Task: estimate the ML-r²SCAN with HSE06 band edges result for PdGa on ZnSe(001) (remark: this method failed a lab check).
Answer: n-type Schottky barrier 1.11 eV

Task: estimate the ML-DFT (r2SCAN) result for SrAl$_{2}$O$_{4}$ (space group P2$_{1}$/m).
Answer: bulk elastic modulus 154 GPa